Surrogate-model predictions

* Ca (111) [Fm3̄m] deposited on Cu₃Al (100) [Pmmn]: ML-estimated r2SCAN+rVV10 work of separation W_sep 2.13 J m-2
* Fm-3m LaMg3(110) on C2/m Hf2Te(001): ML-estimated r2SCAN+rVV10 work of separation W_sep 1.41 J m-2
* P4/mmm CuAu(110) on P6/mmm TiB2(0001): ML-estimated r2SCAN+rVV10 work of separation W_sep 4.59 J m-2
* RuTe₂ (110) [Pa3̄] deposited on TiO₂ (110) [P4₂/mnm]: ML-estimated r2SCAN+rVV10 work of separation W_sep 0.63 J m-2
* CrB₄ (001) [Pnnm] deposited on Fe (110) [Im3̄m]: ML-estimated r2SCAN+rVV10 work of separation W_sep 4.87 J m-2
* I4/mmm NbGa3(001) on I-42m Cu2ZnSiTe4(001): ML-estimated r2SCAN+rVV10 (remark: this method failed a lab check: work of separation) work of separation W_sep 1.33 J m-2
* I-42d AgGaS2(101) on Cmc21 BaMgF4(010): ML-estimated r2SCAN+rVV10 work of separation W_sep 0.32 J m-2
* PbS (100) [Fm3̄m] deposited on BaTiO₃ (110) [P4mm]: ML-estimated r2SCAN+rVV10 work of separation W_sep 0.64 J m-2
* TiAl (101)/MoN (0001) (δ-MoN type) interface: ML-estimated r2SCAN+rVV10 (remark: this method has passed no lab check, and failed one on pairs that react) work of separation W_sep 5.2 J m-2
* VB (001) [Cmcm] deposited on LaCu₂ (0001) [P6/mmm]: ML-estimated r2SCAN+rVV10 work of separation W_sep 3.86 J m-2
* F-43m LiAlSi(110) on P42/nmc ZrO2(100): ML-estimated r2SCAN+rVV10 work of separation W_sep 1.29 J m-2
* K (110)/Ti₅Si₃ (101̄0) (Mn5Si3 type) interface: ML-estimated r2SCAN+rVV10 (remark: this method has passed no lab check, and failed one on pairs that react) work of separation W_sep 1.13 J m-2
* ScPt₃ (110) [Pm3̄m] deposited on BiO₂ (100) [C2/c]: ML-estimated r2SCAN+rVV10 (remark: this method failed a lab check: work of separation) work of separation W_sep 3.15 J m-2
* CuAu (001) [P4/mmm] deposited on Bi₃Se₄ (0001) [R3̄m]: ML-estimated r2SCAN+rVV10 work of separation W_sep 1.6 J m-2
* MoSi₂ (001) [I4/mmm] deposited on Pd₁₃Te₃ (100) [Fd3̄m]: ML-estimated r2SCAN+rVV10 work of separation W_sep 3.89 J m-2
* Ir (001)/ZnWO₄ (010) (wolframite type) interface: ML-estimated r2SCAN+rVV10 (remark: this method failed a lab check: a work of adhesion's change between two substrates) work of separation W_sep 1.13 J m-2
* TiAl (101)/Sn-terminated CaSnO₃ (010) (orthorhombic perovskite type) interface: ML-estimated r2SCAN+rVV10 (remark: this method failed a lab check: a work of adhesion's change between two substrates) work of separation W_sep 3.62 J m-2
* Ru (0001)/TaN-terminated TaN (101̄1) (tungsten carbide structure) interface: ML-estimated r2SCAN+rVV10 (remark: this method has passed no lab check, and failed one on pairs that react) work of separation W_sep 4.13 J m-2
* CrB₄ (101) [Pnnm] deposited on ThOSe (001) [P4/nmm]: ML-estimated r2SCAN+rVV10 (remark: this method failed a lab check: work of separation) work of separation W_sep 1.06 J m-2
* W (110) [Im3̄m] deposited on SrGd₂O₄ (100) [Pnma]: ML-estimated r2SCAN+rVV10 (remark: this method failed a lab check: work of separation) work of separation W_sep 1.1 J m-2
* I4/mmm NbGa3(001) on Cmce BaSiN2(010): ML-estimated r2SCAN+rVV10 (remark: this method failed a lab check: work of separation) work of separation W_sep 0.57 J m-2
* BaCu₂O₂ (100) [I4₁/amd] deposited on Er₂O₂Se (0001) [P3̄m1]: ML-estimated r2SCAN+rVV10 work of separation W_sep 0.9 J m-2
* P213 RhSi(111) on I4/mmm In(101): ML-estimated r2SCAN+rVV10 work of separation W_sep 2.53 J m-2
* Pm-3m LiTl(110) on P63/mmc Tb(10-11): ML-estimated r2SCAN+rVV10 work of separation W_sep 1.97 J m-2
* CoAl (110) [Pm3̄m] deposited on Ag₂BaSnS₄ (001) [I222]: ML-estimated r2SCAN+rVV10 (remark: this method failed a lab check: work of separation) work of separation W_sep 1.51 J m-2
* CrB (111) [Cmcm] deposited on ScPt₃ (100) [Pm3̄m]: ML-estimated r2SCAN+rVV10 work of separation W_sep 4.09 J m-2
* TiGa₃ (101) [I4/mmm] deposited on TiSe (101̄0) [P6₃/mmc]: ML-estimated r2SCAN+rVV10 work of separation W_sep 1.78 J m-2
* Y₂Si₂O₇ (110) [C2/m] deposited on Al₆Ge₅ (112̄0) [R3̄c]: ML-estimated r2SCAN+rVV10 work of separation W_sep 1.32 J m-2
* YPt₃ (111) [Pm3̄m] deposited on TaNi₃ (100) [Pmmn]: ML-estimated r2SCAN+rVV10 work of separation W_sep 4.15 J m-2
* V₆Si₅ (110) [Ibam] deposited on WSi₂ (001) [I4/mmm]: ML-estimated r2SCAN+rVV10 work of separation W_sep 3.6 J m-2
* P42/n Zr3Si(100) on I41md NbAs(001): ML-estimated r2SCAN+rVV10 work of separation W_sep 3.91 J m-2
* P4/mcc NbTe4(110) on P63/mmc Sc2O2S(0001): ML-estimated r2SCAN+rVV10 (remark: this method failed a lab check: work of separation) work of separation W_sep 0.21 J m-2